Learned estimates of DFT results for known or invented materials (not calculations)

Compound & Space group & Functional & Result \\
\hline
cubic BaSeZn (110) surface & P213, No. 198 & ML-RPBE & N2 adsorption energy (RPBE) 0.6 eV \\
tetragonal GaLi3Pd2 (001) surface & I41/amd, No. 141 & an ML model of the study of adsorption in HSE06 (starting from r²SCAN's structures) & ΔE_ads(CO) at the HSE06 level -0.9 eV \\